Na(110) bonded to IrO2(101); ML-r²SCAN+rVV10 (remark: this method failed a lab check); reversible work per unit area to separate the interface into two free surfaces: 2.21 J/m^2
BaTa6Ti3NbAg2 (I4/mmm); ML-r²SCAN; bare plasma frequency ωpl: 3.37 eV
melt-quenched amorphous La2O3–ZrO2–Y2O3–SrO (22.1 mol% La2O3, 38.6 mol% ZrO2, 15.9 mol% Y2O3, 23.4 mol% SrO); ML-r²SCAN+rVV10 (remark: a learned potential made the glass); Young's modulus of elasticity: 92 GPa
NiAl(110) bonded to BaWO4(001); ML-r²SCAN+rVV10 (remark: this method failed a lab check); reversible work per unit area to separate the interface into two free surfaces: 0.60 J/m^2
melt-quenched amorphous Al2O3-HfO2-SrO (molar ratio 69.5:23.7:6.8); ML-r²SCAN+rVV10 (remark: a learned potential made the glass); Young's modulus of elasticity: 150 GPa
Ca6Y8Pt4Rh11 (I213); ML-r²SCAN; bare plasma frequency ωpl: 2.13 eV
radium fluoride (Fm-3m); ML-r²SCAN; effective mass of a hole (m*h): 5.2 m₀
BeCo2Cs (I4/mmm), (116) slab; ML-r²SCAN; electron work function: 2.19 eV
GaAsP (P fraction 0.0625)–AlPSb (Sb fraction 0.0625) heterointerface, strained to InP (001); ML-HSE06 + SOC (remark: this method failed a lab check); valence band offset Ev(GaAs0.9375P0.0625) − Ev(AlP0.9375Sb0.0625): 0.57 eV
Ca5Be7Nb7Si3Te7 (C2), (201) slab; ML-BEEF-vdW, on RPBE's structures; energy of adsorption Ead of oxygen at the BEEF-vdW level: -2.32 eV
TiZn3/Si(001) contact, with Ga segregated at the interface; ML-r²SCAN with HSE06 band edges (remark: this method failed a lab check); barrier height ΦBn: 0.38 eV
Ba2Th3In3IrO9 (P6/mmm); ML-r²SCAN; predicted electronic band gap: 0.00 eV
amorphous Ga0.7B0.3O0.6N0.6 in contact with GaN; ML-r²SCAN with hybrid band edges (remark: a learned potential made the glass; this method failed a lab check); electron barrier height: 1.01 eV
Sr2TeO4(SO3) (P21), temperature: 300; ML-r²SCAN; isotopically pure average lattice thermal conductivity at 300 K (r2SCAN, BTE): 0.91 W m⁻¹ K⁻¹
C9H7ClN2S2 (P21), (112) surface; ML-r²SCAN+rVV10; E_vac − E_VBM: 5.42 eV
CuZrCl6 (P-1), (032) slab, from the bulk band edges; ML-HSE06; E_vac − E_VBM: 8.50 eV
FeTcBr6 (R-3); ML-r²SCAN; predicted electronic band gap: 0.73 eV
β-Al1.5Ga0.5O3/β-In0.25Ga1.75O3 on β-Al0.75In0.25GaO3(001); an ML model of a dielectric-dependent hybrid + SOC (remark: this method failed a lab check); valence band offset Ev(β-Al1.5Ga0.5O3) − Ev(β-In0.25Ga1.75O3): -0.29 eV
Zn4Se3S (P-43m), Al_i center; an ML model of the study of a defect (r²SCAN, against HSE06's band edges) (remark: further charges may be stable); formation energy of the defect with the Fermi level at mid-gap, under growth conditions that favour it: 2.47 eV
MgZrPd (P-62m); ML-r²SCAN; formation energy per atom: -0.48 eV/atom
tin(IV) selenate (C2/c); ML-r²SCAN+rVV10; isotopically pure average lattice thermal conductivity at 300 K (r2SCAN, BTE): 2.04 W m⁻¹ K⁻¹
AgCuSbO4 (Imma), Tm_Sb center; ML-HSE06 (remark: further charges may be stable; 4f levels left out); transition level ε(+1/0) measured from the VBM: 0.11 eV
La2Ni3As4 (P-4m2), (113) slab; ML-r²SCAN; electron work function: 3.85 eV
Nb3AlCdCuSb2Te8 (P-3), Te migration by the interstitial mechanism, path: the easiest; ML-r²SCAN on a learned potential's paths; migration energy barrier: 0.48 eV